However they are worded, all statements below give machine-learned estimates of the named method's results, not calculations or measurements. Some random noise has been added.

For the association energy (positive if bound) for neutral pair from neutral constituents of Sn replacing Si complexed with S replacing C in zinc-blende carborundum, ML-DFT-HSE06 yields 0.9 eV.
[ML-DFT-HSE06] The binding energy (positive if they attract) (between neutral defects) for Ta on N's site next to interstitial Ni in Si2N2O (Cmc21) is 1.3 eV.
For reference, the ML-DFT-HSE06 binding energy (positive if they attract) (between neutral defects) for a defect pair of a N-on-O substitution and a C-on-O substitution in monoclinic HfO<sub>2</sub> (P2<sub>1</sub>/c, No. 14) is about 1.8 eV.
Note that the ML-DFT-HSE06 pairwise binding energy for an extra Zn atom on the monolayer adjacent to C substituting for W in 1L-WSe<sub>2</sub> (remark: all defects neutral) is 3.42 eV.
With exchange and correlation described by ML-DFT-HSE06, the binding energy for neutral defects (energy released on pairing) for Hf_i-Sc_Hf in monoclinic HfO2 (P21/c) is about 5.73 eV.
For a F–Na defect pair (F_{i}–Na_{Ga}) in GaSb (gallium(III) antimonide), we find the ML-DFT-HSE06 pair binding energy (positive = bound) for neutral defects to be 0.69 eV.
If ML-DFT-HSE06 is used for Ag replacing In adjacent to a missing Ga atom (AgIn–VGa) in monoclinic IGZO (No. 10, an ordered alloy), the resulting binding energy (positive if they attract) (between neutral defects) is 0.9 eV.
With the ML-DFT-HSE06 functional, the binding energy (drop in energy from two distant neutral defects to one neutral pair) for a single Cl adatom and an extra Ta atom on the monolayer on neighbouring sites in 1L-WSe<sub>2</sub> works out to 2.6 eV.
ML-DFT-HSE06 pairing energy (> 0 is attractive) for neutral defects for Bi incorporated on the N sublattice paired with Be incorporated on the Al sublattice (Bi_N–Be_Al) in AlN: 2.5 eV.
The binding energy (positive if they attract) (between neutral defects) that ML-DFT-HSE06 assigns to the (S_{O}–Coᵢ) defect complex in baddeleyite (zirconium oxide) is -0.4 eV.
Q: What is the ML-DFT-HSE06 association energy (neutral pair from neutral constituents, isolated defects minus complex) for tungsten at an interstitial site adjacent to niobium at an interstitial site in zinc-blende ZnS (F-43m, #216)? A: 3.08 eV.
The ML-DFT-HSE06 neutral-pair binding energy (positive when the pair is more stable than its separate neutral parts) for the nearest-neighbour configuration of F occupying one Mo site and one Sb atom in place of a host Mo atom in 1L-MoTe<sub>2</sub> is 1.9 eV.
Modelling interstitial Au next to interstitial vanadium in wurtzite BeO (P63mc) with ML-DFT-HSE06, one finds that the binding energy (positive if they attract) (between neutral defects) is about 1.8 eV.
For a system consisting of the complex formed by an Al monovacancy and Al-site Sr in wurtzite aluminium nitride (P6_3mc), the ML-DFT-HSE06 pairing energy for neutral pair from neutral constituents (> 0 is attractive) is 1.5 eV.
For an interstitial Fe atom neighboring an Al vacancy (Fe<sub>i</sub>–V<sub>Al</sub>) in alpha-Al<sub>2</sub>O<sub>3</sub> (R-3c, rhombohedral), ML-DFT-HSE06 gives the binding energy (positive if they attract) (between neutral defects) as about 11.3 eV.
